Approximate values from a learned model (not calculations)

Compound & Symmetry & Case & Functional & Remark & (0/+1) defect level above the top of the valence band [eV] \\
\hline
InLa₃O₆ & Cmc2₁ & Ru_In defect & ML-HSE06 hybrid DFT & further charges may be stable & 2.5 \\
Ba5Sb4 & Cmce & F on Sb's site & ML-r2SCAN+rVV10 with HSE06 band edges & further charges may be stable & 0.4 \\
BiAsO₄ (bismuth arsenate) & P2₁/c & Pb_Bi defect & ML-r2SCAN with HSE06 band edges & further charges may be stable & 1.1 \\
BaS₃ (barium trisulfide) & P4̄2₁m & F_S defect & ML-HSE06 hybrid DFT & further charges may be stable & 0.4 \\
MoSrON₂ & Pmc2₁ & Hᵢ defect & ML-HSE06 hybrid DFT & further charges may be stable & 1.8 \\
Al2TiO5 & Cmcm & Si on Al's site & ML-HSE06 hybrid DFT & further charges may be stable & 3.9 \\
Mg₂CaAs₂ & P3̄m1 & O_As defect & ML-HSE06 hybrid DFT & further charges may be stable & 1.6 \\
Lu₂CaS₄ & Pnma & Lu_S defect & ML-HSE06 hybrid DFT & further charges may be stable & 2.4 \\
Ge₃O₃N₂ & Cmcm & Cr_Ge defect & ML-HSE06 hybrid DFT & further charges may be stable & 0.8 \\
W₇RuZr₂₄N₄₈ & Cm & Au_W defect & ML-DD-RSH-CAM & further charges may be stable & 0.7 \\
Li2MgSi & P-43m & P on Si's site & ML-r2SCAN with HSE06 band edges & further charges may be stable & 0.5 \\
Na₃BP₂ & P2₁/c & O_P defect & ML-HSE06 hybrid DFT & further charges may be stable & 1.9 \\
ZnCu₂GeSe₂S₂ & Pmn2₁ & Sb_Ge defect & ML-r2SCAN with HSE06 band edges & further charges may be stable & 0.7 \\
Zn(N₃)₂ (zinc azide) & P2₁/c & P_N defect & ML-r2SCAN+rVV10 with HSE06 band edges & further charges may be stable & 1.1 \\
NiSiO₄ & Cm & Si_Ni defect & ML-r2SCAN with HSE06 band edges & further charges may be stable & 1.0 \\
Ba(SCN)2 & P21 & N vacancy & ML-DD-RSH-CAM & further charges may be stable & 3.1 \\
Al₂K₃P₃ & P2₁/m & V_Al defect & ML-r2SCAN with HSE06 band edges & further charges may be stable & 0.8 \\
BeBaGeO₄ & Pna2₁ & Hᵢ defect & ML-r2SCAN with HSE06 band edges & further charges may be stable & 4.2 \\
MoBi₂O₆ & C2 & Bi_Mo defect & ML-HSE06 hybrid DFT & further charges may be stable & 0.7 \\
Al₂SnB₂O₆F₂ & I4₁/amd & Si_B defect & ML-r2SCAN with HSE06 band edges & further charges may be stable & 2.4 \\
Tl₂Ag₆Te₆WO₂₅ & P1̄ & Ru_Te defect & ML-DD-RSH-CAM & further charges may be stable & 0.6 \\
Mg4Nb2O9 & P63/m & Zr on Nb's site & ML-HSE06 hybrid DFT & further charges may be stable & 0.6 \\
Li3BN2 & P21/c & S on N's site & ML-HSE06 hybrid DFT & further charges may be stable & 3.2 \\
SnSr₄As₄ & P4₂/nmc & V_Sn defect & ML-HSE06 hybrid DFT & further charges may be stable & 0.8 \\
NiMg₅O₆ & C2/m & N_O defect & ML-r2SCAN with HSE06 band edges & further charges may be stable & 1.0 \\
W₂MgCaN₄ & P3̄m1 & Wᵢ defect & ML-r2SCAN with HSE06 band edges & further charges may be stable & 0.9 \\
Zr₂N₂S & Immm & F_S defect & ML-r2SCAN with HSE06 band edges & further charges may be stable & 2.4 \\
La2Pd2O5 & P42/m & Hf on La's site & ML-DD-RSH-CAM & further charges may be stable & 2.7 \\
Y₄Si₂O₇S₃ & I4₁/amd & Hf_Y defect & ML-HSE06 hybrid DFT & further charges may be stable & 3.1 \\
AlAsO₄ (aluminum arsenate) & P321 & As_Al defect & ML-r2SCAN with HSE06 band edges & further charges may be stable & 2.6 \\
KInSb3P & P21/m & Tm on K's site & ML-r2SCAN with HSE06 band edges & further charges may be stable; 4f levels left out & 0.7 \\
CdAg₂SiTe₄ & I4̄2m & As_Si defect & ML-HSE06 hybrid DFT & further charges may be stable & 0.5 \\